A fitted model's guesses for real and hypothetical materials (not first-principles results)

We ran ML-r2SCAN on tetragonal CdBi2As2O9(105) surface (No. 139) and found that its IP is 6.95 eV.

When an Al0.6875Ga0.3125P0.0625Sb0.9375/AlAs1−xSbx (x = 0.9375) heterostructure grown on GaSb(001) is calculated with ML-HSE06 + SOC (remark: this method failed a lab check), the hole barrier from the first layer into the second layer is 0.14 eV.

We ran ML-r²SCAN+rVV10 on non-crystalline (In2O3)0.752(Ga2O3)0.152(SnO2)0.095 (remark: a learned potential made the glass) and found that its energy of formation ΔEf is -1.81 eV per atom.

When an amorphous SiO2/HfO2 stack with an oxide layer whose cations are 50% beryllium and 50% sodium at a combined areal density of 10.9×10¹⁴ cm⁻² is calculated with ML-r2SCAN (remark: a learned potential made the glass; this method failed a lab check; the HfO2 is largely crystalline), the threshold-voltage change (ΔVTH) is -0.869 V.